Compound  Space group  Functional  Unscreened plasma energy (minimum over polarisation directions) [eV]
InFeNi10Pd12  P2/m, no. 10  ML-DFT-r2SCAN  4.68
Nb2V3Fe  R-3m  ML-DFT-r2SCAN  3.31
LaRu2Sn2  P4/nmm  ML-DFT-r2SCAN  2.26
Ca8Sc2Ag5Au5  P-6m2, no. 187  ML-DFT-r2SCAN  2.58